Estimates, from a fitted model

Columns: ML-estimated band gap energy [electron-volts]; ML-estimated total thermal conductivity [W/(cm K)]; ML-estimated enthalpy of formation [eV/atom]; ML-estimated average atomic volume [Å³]; ML-estimated volume modulus [gigapascals]
EuGa4Se7 (space group Pc, No. 7), 2.43 0.0090 -1.06 25.5 40.6
Ca2Fe0.9La0.1OsO6, 1.16 0.0353 -2.33 11.58 163
KNa4Zr3AgSe9, 1.52 0.0078 -1.38 25.0 36.6
Ca2YTaO6, 4.67 0.0287 -3.52 13.06 150
Sr3Ho3S8Cl, 2.93 0.0149 -2.34 25.0 58
InIr3PbSe11, 0.83 0.0205 -0.41 22.4 64
Sn2As0.2P0.8H3CCl2O3, 3.45 0.0116 -1.07 16.13 19.0
Nd3SCl3O6, 5.41 0.0153 -2.99 16.45 82
Al0.99Cd0.02Sb0.98Te0.01, 1.68 0.209 -0.25 29.0 56
Sc(CrS2)3, 0.81 0.0231 -1.22 17.62 76
CsEr0.95Gd0.05ZnSe3, 2.58 0.0090 -1.63 29.6 27.3
Sr2La3SmTa4O18, 4.35 0.0123 -3.49 14.09 125
Rb4YbCdSb2Cl15, 2.83 0.00479 -1.74 30.7 16.5
La2ZrTe5, 0.37 0.0101 -1.53 29.8 55
LiCa0.1Mg0.9N, 3.25 0.053 -0.82 10.81 96
Sr3In2P4, 1.36 0.0212 -0.96 26.7 51
CdCu2O3, 1.17 0.0456 -0.92 11.51 85
RbYS3O8 (space group R-3, No. 148), 5.22 0.0201 -2.06 16.04 24.2
K2ZrSe6Pt3, 1.13 0.0145 -0.90 25.1 28.7
YTlSe2, 1.54 0.0119 -1.53 28.5 42.0
Li16Nb2N8Se, 3.01 0.0317 -0.91 10.53 70
Al1.8Fe0.2P3H3O9, 4.16 0.0425 -2.26 11.34 52
EuTm2O3.96S0.04, 2.58 0.0266 -3.78 14.81 128
GaTe0.8Se0.2, 1.54 0.0479 -0.58 28.6 34.7
Ba0.06Ca0.94I2O6, 4.43 0.0143 -1.17 15.86 31.5
NF3, 9.68 0.0202 -0.56 15.70 3.77
Ba4SN4O, 1.44 0.0133 -1.37 22.4 44.0
HfW3O8, 1.10 0.060 -2.48 11.29 234
SrMn2N2, 0.99 0.058 -0.69 14.13 96
AgAl0.5In0.5Te2, 1.53 0.0097 -0.37 31.1 39.4
La2GeSe4 (space group P21/m, No. 11), 1.57 0.0084 -1.68 26.5 55
V0.08Mo1.92As2Se11, 1.27 0.0150 -0.25 26.0 18.4